Estimated by a model fitted to DFT

The Ca-on-Hf substitution and Ta substituting for Hf side by side in HfO2 (Pca21) was studied in ML-estimated HSE06, where its complex binding energy with E_F at the conduction band's bottom equals -1.26 eV.